Learned estimates of DFT results.

According to ML-r²SCAN+rVV10, Pb(111) on top of Si-terminated W5Si3(110) (W5Si3 type) (remark: this method failed a lab check) has a work of separation of 1.19 J/m².
At the ML-r²SCAN+rVV10 level, two-layer CaCl2O4 (remark: this method failed a lab check) shows a work of separation of 0.309 J/m².
According to ML-r²SCAN+rVV10, C5H4Br2S4 in P2_1/c has a mean electron effective mass of 3.8 m_e.
At the ML-DFT (r2SCAN) level, the HfO2/largely disordered LuSc interface (remark: a learned potential made the glass) shows a unrelaxed work of separation of 4.67 J/m².
According to ML-r²SCAN+rVV10, Cu(111) on RhSi(001) (FeSi structure) (remark: this method failed a lab check) has a work of separation of 2.93 J/m².
According to ML-DFT (r2SCAN), Zr(CO3)2 in C2/c has a formation energy of -2.16 eV/atom.
At the ML-r²SCAN+rVV10 level, a Mg(10-11)/Rh2S3(100) stack (remark: this method failed a lab check) shows a work of separation of 2.06 J/m².
At the ML-r²SCAN+rVV10 with HSE06 band edges level, P63mc GaN(11-20) on P63/mmc InGaO3(0001) shows a valence offset (film less substrate) of 1.34 eV.
According to ML-r²SCAN+rVV10, monolayer WSe2 on NiSi2(111) has a unrelaxed work of separation of 0.36 J/m².
According to ML-DFT (r2SCAN), a-Cu-Al-Fe (19 at.% Al and 12 at.% Fe, balance Cu) (remark: a learned potential made the glass) has a formation energy of 0.00 eV/atom.
According to ML-r²SCAN with HSE06 band edges, 4H-SiC(0001) with an Er overlayer (remark: this method failed a lab check; 4f levels left out) has an electron barrier of 1.20 eV.
At the ML-DFT (r2SCAN) level, a neutral nitrogen monovacancy in Hf5N4 in R-3m (N-rich) shows a formation energy of 3.44 eV.
At the ML model of a dielectric-dependent hybrid + SOC level, LaScO3/NaTaO3 on CaZr0.75Ti0.25O3(001) (remark: this method failed a lab check) shows an electron barrier from the first layer into the second of -2.19 eV.
According to ML-r²SCAN+rVV10, amorphous Ta59Si41 oxide (remark: a learned potential made the glass) has a density of 5.37 g/cm³.
According to an ML model of a dielectric-dependent hybrid + SOC, the β-Al0.75In0.5Ga0.75O3/β-Al0.25In0.25Ga1.5O3 heterojunction on β-Ga2O3(−201) (remark: this method failed a lab check) has a hole barrier from the first layer into the second of 0.17 eV.
According to ML-r²SCAN with HSE06 band edges, Si(001) with a Pt7Cu overlayer, with Ca segregation (remark: this method failed a lab check) has an electron barrier of 0.53 eV.
At the ML-r²SCAN+rVV10 level, a ZrCl2(0001)/BaMoO4(001) stack (remark: this method failed a lab check) shows a work of separation of 0.29 J/m².
At the ML-DFT (r2SCAN) level, SrRh2Pd9 in Cmce shows a shear modulus of 50 GPa.
According to ML-DFT (r2SCAN), Zr3Al4C6 in R-3m has a phonon-limited resistivity at 300 K of 36.7 μΩ cm.
At the ML-DFT (r2SCAN) level, CH4N6 in P2_1/c (remark: without LO-TO splitting) shows a highest zone-center phonon frequency of 3452 cm-1.
At the ML model of the study of adsorption in HSE06+D4 (starting from r²SCAN+rVV10's structures) level, the (001) surface of La2Ni4GaGe3 in P-4m2 shows an adsorption energy of O by HSE06+D4 of -1.70 eV.
According to ML-r²SCAN+rVV10 with HSE06 band edges, Rh(111) on LiGaO2(010) (β-NaFeO2 structure) has an electron barrier of 1.89 eV.
According to ML-r²SCAN+rVV10, Sb2Te3 monolayer contacted by NiTe2 has a unrelaxed work of separation of 0.31 J/m².
At the ML-DFT (r2SCAN) level, the (010) face of Ca2Al4SnHg in Pnma shows a surface energy of 0.80 J/m2.